Estimates, from a fitted model

# ML-estimated lattice parameter [Å]; ML-estimated melting point [kelvin]
Al1 Gd1 Rh1 (P-62m, no. 189) 7.22 1600
NdSnAg (P-62m) 5.575 1600
K2 Ni1 O7 V2 (P-421m, no. 113) 7.46 1200
Cr1 Se3 Si1 (R-3, no. 148) 6.38 1200
ZnBiO2Br (I4/mmm) 4.351 1100
F1 Mn1 O3 Pd1 Rb1 (P-6m2, no. 187) 5.771 1200
Ag3 Ge1 Sb3 Se7 (Fm-3m, no. 225) 7.03 840
Ca2Ce3OF3 (R3) 5.147 1700